* Y2HgS4 (space group Fd-3m): ML-r2SCAN meta-GGA estimated band gap E$_g$ 0.69 eV
* Co$_3$Ca$_8$Si$_8$ (space group C2/m): ML-r2SCAN meta-GGA estimated band gap E$_g$ 0.00 eV
* Mn$_5$WTa$_4$ (space group P4/mmm): ML-r2SCAN meta-GGA estimated band gap E$_g$ 0.00 eV
* B$_2$CoTiO$_8$ (space group Cmmm): ML-r2SCAN+U estimated band gap E$_g$ 0.00 eV
* CoAgSe$_4$ (space group P2/m): ML-r2SCAN meta-GGA estimated band gap E$_g$ 0.00 eV
* RhSr (space group Cmcm): ML-r2SCAN meta-GGA estimated band gap E$_g$ 0.00 eV
* Cu$_2$Ba$_4$Sb$_5$ (space group C2/m): ML-r2SCAN meta-GGA estimated band gap E$_g$ 0.00 eV
* Al3In2N5 (space group P-3m1): ML-r2SCAN meta-GGA estimated band gap E$_g$ 0.66 eV
* TiNiGe$_2$O$_7$ (space group P1): ML-r2SCAN+U estimated band gap E$_g$ 3.15 eV
* ScNi$_5$Se$_5$ (space group C2/m): ML-r2SCAN meta-GGA estimated band gap E$_g$ 0.00 eV
* Zr2InGa2 (space group P4/mbm): ML-r2SCAN meta-GGA estimated band gap E$_g$ 0.00 eV
* AgCo$_3$ (space group P$\bar{6}$m2): ML-GGA-PBEsol estimated band gap E$_g$ 0.00 eV
* Cu2PdCl6 (space group R-3): ML-r2SCAN+rVV10 estimated band gap E$_g$ 0.45 eV
* W$_6$Ir$_8$O$_7$ (space group P4/mmm): ML-r2SCAN meta-GGA estimated band gap E$_g$ 0.00 eV
* Ag$_2$Pd$_3$Ti (space group Cmmm): ML-r2SCAN meta-GGA estimated band gap E$_g$ 0.00 eV
* Co$_2$Fe$_4$Sr$_2$TiGe$_6$ (space group I4/mmm): ML-r2SCAN meta-GGA estimated band gap E$_g$ 0.00 eV